Estimates, from a fitted model

# ML-estimated incompressibility [GPa]; ML-estimated heat conductivity [W/m·K]
KEu(NiAs)4 51, 12
SrMn(ZrO3)2 150, 2.4
Hf0.4Zr0.6 100, 21
Na8B2S7 24, 1.6
Ba2NdSi2O8 90, 1.6
CsZnF3 43, 2.0
P12S 19, 5.0
Re0.2W0.8 340, 51